# Values estimated by a neural network for materials that may not exist

With ML-r²SCAN with HSE06 band edges, we obtain for c-BN(110) contacted by TaC (remark: this method failed a lab check) an electron barrier height of 2.98 eV. Calculations on GaP/InAs0.5625P0.4375 on GaAs(001) with ML-HSE06+SOC (remark: this method failed a lab check) yield a conduction-band edge of InAs0.5625P0.4375 above that of GaP of -0.43 eV. Calculations on BiCuO8W2 (space group P-1, #2) with ML-HSE06 yield a clamped-ion dielectric permittivity ε(∞) of 5.17. With ML-r²SCAN+rVV10, we obtain for Mg8Se3O5 (space group Cmcm) an effective mass of electrons of 0.31 m₀. Calculations on the GaP/AlSb0.5As0.5 heterojunction, pseudomorphic on GaAs(001) with ML-HSE06+SOC (remark: this method failed a lab check) yield a conduction-band edge of AlAs0.5Sb0.5 above that of GaP of -0.02 eV. With ML-r²SCAN, we obtain for N5Sc2Y2Zr (space group Cm, #8) a bulk resistivity at room temperature of 18.2 μΩ-cm. Calculations on Zr0.7La0.3O1.13N0.48 on a 4H-SiC substrate with ML-r²SCAN with hybrid band edges (remark: a learned potential made the glass; this method failed a lab check) yield an electron barrier height of -0.16 eV. With ML-r²SCAN, we obtain for B3Ir2 (space group P6_3/mmc, #194) a bulk resistivity at room temperature of 17.2 μΩ-cm. Calculations on Ce2LiSe4Tl (space group Cmcm, #63) with ML-r²SCAN+rVV10 yield an effective mass of electrons of 2.03 m₀. With an ML model of a learned potential, we obtain for non-crystalline silicon lanthanum aluminum oxynitride (La/(Si+La+Al) = 0.31, Al/(Si+La+Al) = 0.2, N/(N+O) = 0.4) a density of 4.21 g/cm3. With ML-r²SCAN+rVV10 with HSE06 band edges, we obtain for SrMg2N2(0001) (P-3m1) deposited on MgSb2O6(100) (P4_2/mnm) a valence-band edge of SrMg2N2 above that of MgSb2O6 of 2.81 eV. Calculations on the (0001) surface of ScCl3 (space group P63/mmc) with ML-r²SCAN yield a surface formation energy of 0.03 J m-2. Calculations on YCo5(11-21) (P6/mmm) grown on Cu2ZnSiS4(110) (Pmn2_1) with ML-r²SCAN+rVV10 (remark: this method failed a lab check) yield a work of separation of 1.82 J m-2. Calculations on non-crystalline Y0.76Si0.24O1.62 with ML-r²SCAN with HSE06's shift (remark: a learned potential made the glass; this method failed a lab check) yield an estimated Tauc gap energy E_T of 5.68 eV. Calculations on Al8Ba4Mg3Zn21 (space group P4/mmm, #123) with ML-r²SCAN yield an enthalpy of formation of -0.18 eV atom⁻¹. Calculations on Ti/SiO2 with ML-r²SCAN (remark: a learned potential made the glass; this method failed a lab check) yield a WF_eff of 3.75 eV. Calculations on the (101) surface of Mn2Fe2Ni2SnGe (space group P-4m2) with ML-r²SCAN yield a r²SCAN adsorption energy of C of 1.90 eV. Calculations on Cu2F24Hg3SiTi3 (space group R3, #146) with ML-r²SCAN+U+rVV10 yield an effective mass of electrons of 1.16 m₀. Calculations on BaTa2O6 (space group C2/m) with ML-r²SCAN yield a compression modulus of 94 GPa. Calculations on non-crystalline Si0.61Al0.25Nb0.14O1.94 with ML-r²SCAN+rVV10 (remark: a learned potential made the glass) yield a ΔE_f of -2.97 eV atom⁻¹. With ML-r²SCAN and r²SCAN+rVV10, we obtain for CdCu2S8Sn3 (space group R-3m, #166) an ε_s of 14.2. Calculations on crystalline Hf3YC4/HfO2 with ML-r²SCAN (remark: a learned potential made the glass) yield a work of separation with slabs frozen at the interface geometry of 3.58 J m-2. With ML-r²SCAN+rVV10, we obtain for amorphous Hf56Al38La4Si2 oxide (remark: a learned potential made the glass) a ΔE_f of -3.55 eV atom⁻¹. With ML-r²SCAN, we obtain for non-crystalline Ge0.61Te0.14Se0.1S0.15 (remark: a learned potential made the glass) a dielectric constant κ (static) of 23.7.